Predictions of a model fitted to DFT (not simulated directly):

When CsBa3Be7Al9N16 (P1) is calculated with ML-HSE06, the estimated band gap is 3.63 eV.

We ran ML-r2SCAN+rVV10 on a learned potential's paths on vacancy-mediated sulfur self-diffusion in LiTlY₂S₄ (No. 63) (ion charge: -2, path: the easiest) and found that its migration energy ΔE_m is 1.12 eV.

We ran ML-r2SCAN on Li₅Ni₅Al₈O₂₄ (No. 38) and found that its K_0 is 156 GPa.

When the V₃Si/diamond(110) interface is calculated with ML-r2SCAN with HSE06 band edges (remark: this method failed a lab check), the electron injection barrier is 4.25 eV.

When substitutional zirconium on the scandium site in scandium(III) selenide (Sc₂Se₃) (No. 70) (in the growth environment that most promotes this defect) is calculated with ML-r2SCAN with HSE06 band edges (remark: further charges may be stable), the defect formation energy at mid-gap is -0.46 eV.

We ran ML-r2SCAN on YZr₃Si₄ (No. 6) and found that its resistivity ρ at 300 K is 32.7 μΩ cm.

We ran ML-r2SCAN on the PtSn₄/AlGaN₂(101̄0) interface and found that its interfacial energy per unit area (γ_int) is 1.64 J/m2.

We ran ML-r2SCAN on Si(IrO₃)₂(011) (No. 14) and found that its VBM depth below vacuum is 6.20 eV.